# Machine-learning estimates for real and hypothetical materials (not simulated directly)

| compound | space group | system | theory | ionization energy [eV] |
|---|---|---|---|---|
| (01-12) ScCsSb$_2$F$_{14}$ surface | R-3, rhombohedral | from the bulk band edges | ML-HSE06 | 11.8 |
| (100) CoRb$_3$O$_3$ surface | P2$_1$/c, monoclinic | from the bulk band edges | ML-r2SCAN | 2.5 |
| (310) tavorite FeSO$_4$F surface | C2/c, monoclinic | from the bulk band edges | ML-HSE06 | 10.2 |
| (114) Mn$_2$Gd$_2$Te$_3$Se$_2$ surface | I4/mmm, tetragonal | from the bulk band edges | ML-HSE06 | 4.8 |
| W(AsO4)F | P21 | (100) surface, from the bulk band edges | ML-r2SCAN+U | 8.5 |
| (0001) Sr$_3$YB$_3$O$_9$ surface | R-3, rhombohedral | from the bulk band edges | ML-HSE06 | 6.2 |
| (10-10) RuMn$_2$Ba$_3$O$_9$ surface | P321, trigonal | from the bulk band edges | ML-r2SCAN+rVV10 | 3.2 |
| (101) CsAsS$_3$ surface | Pnma, orthorhombic | from the bulk band edges | ML-r2SCAN+rVV10 | 5.2 |